Estimated by a model fitted to DFT

ML-predicted HSE06 predicts that a nearest-neighbor pair of interstitial Ga and a Sc atom occupying a Ga site in monoclinic Ga2O3 has a binding energy (positive if they attract) (Sc_Ga(0) + Ga_i(+3) → Sc_Ga–Ga_i(+3)) of 0.37 eV.

ML-estimated HSE06 predicts that the 1NN complex of the Ta-on-Al substitution with the Sb-on-Al substitution in wurtzite AlN [P63mc] (remark: shallow levels aren't counted) has a +1/0 thermodynamic level (from VBM) of 4.18 eV.

ML-HSE06 gives a Cr_i interstitial beside scandium replacing a hafnium atom in polar orthorhombic HfO2 [Pca21] (remark: shallow levels aren't counted) a CBM-referenced depth of ε(+3/+2) of 4.57 eV.

ML-HSE06 gives a complex of Ga substituting for Ge and Mg at a site normally held by Ge at nearest-neighbour separation in germanium a E_B (neutral) of -0.08 eV.

surrogate HSE06 gives a nearest-neighbor pair of magnesium replacing a scandium atom and indium at a scandium site in bixbyite Sc2O3 (remark: shallow levels aren't counted) an energy of the 0/-1 transition below the conduction band bottom of 4.95 eV.

surrogate HSE06 gives the nearest-neighbour configuration of the H interstitial and a single Co interstitial in Si-I a binding energy of the 0 complex of 1.27 eV.

ML-predicted r2SCAN predicts that the +1 state of Ta in interstitial configuration in Si3N4 (β-phase) has a hopping barrier for long-range diffusion of 0.97 eV.

ML-predicted HSE06 gives the first-neighbour pair formed by an extra Co atom between lattice sites and one Ca atom in place of a host Sn atom in rutile SnO2 (remark: shallow levels aren't counted) a +2/+1 level, VBM-referenced of 0.18 eV.